Predictions of a model fitted to DFT for materials that may not exist (not simulated directly)

We ran ML-HSE06 with spin–orbit coupling on InGaSb (In fraction 0.125)/AlAsSb (Sb fraction 0.625) on In0.125Al0.875Sb(001) (remark: this method failed a lab check) and found that its conduction band discontinuity ΔEc (positive if higher in AlAs0.375Sb0.625) is 0.34 eV.
When GaAsSb (Sb fraction 0.4375)/AlGaAs (Al fraction 0.75) on In0.5Al0.5As(001) is calculated with ML-HSE06 with spin–orbit coupling (remark: this method failed a lab check), the conduction band discontinuity ΔEc (positive if higher in Al0.75Ga0.25As) is 0.24 eV.